Properties predicted by machine learning for known or invented materials (not first-principles results).

According to ML-r2SCAN meta-GGA, La2Ga3SiBAu3O2 (space group P4mm) has a reflectance (550 nm) of 46.1 %.
According to ML-r2SCAN meta-GGA, Mn3VNi24Sb20 (space group Imm2) has a reflectance (550 nm) of 49.2 %.
At the ML-r2SCAN meta-GGA level, La4Mg18In2Ag15Au9 (space group P-1) shows a reflectance (550 nm) of 68.4 %.
At the ML-r2SCAN meta-GGA level, Ti2AuIn (space group I4/mmm) shows a reflectance (550 nm) of 47.7 %.
At the ML-r2SCAN meta-GGA level, Hf10Sc3Ga15B2Pt5 (space group C2/m) shows a reflectance (550 nm) of 52.8 %.
At the ML-r2SCAN meta-GGA level, Ru5Al (space group I4/mcm) shows a reflectance (550 nm) of 69.8 %.
According to ML-r2SCAN meta-GGA, FeCo9 (space group P4/mmm) has a reflectance (550 nm) of 57.9 %.
According to ML-r2SCAN meta-GGA, CuAg18Sn (space group C2/m) has a reflectance (550 nm) of 85.1 %.
At the ML-r2SCAN meta-GGA level, YSrPd4Al2 (space group R-3m) shows a reflectance (550 nm) of 56.6 %.
At the ML-r2SCAN meta-GGA level, Ba2In4Ru3Be (space group P-4m2) shows a reflectance (550 nm) of 54.2 %.
At the ML-r2SCAN+rVV10 level, MgSb2 (space group C2/m) shows a reflectance (550 nm) of 58.1 %.
According to ML-r2SCAN meta-GGA, MgCu6Ag3Pd4 (space group P-43m) has a reflectance (550 nm) of 60.8 %.
According to ML-r2SCAN meta-GGA, MgMn5Zn6FeAu3 (space group R3) has a reflectance (550 nm) of 57.3 %.
According to ML-r2SCAN meta-GGA, Zr2Ni3P5Rh4 (space group Cmcm) has a reflectance (550 nm) of 50.1 %.
According to ML-r2SCAN meta-GGA, LaMg3Hf2 (space group C2/m) has a reflectance (550 nm) of 62.2 %.
At the ML-r2SCAN meta-GGA level, BaMnGaBi3 (space group F222) shows a reflectance (550 nm) of 51.7 %.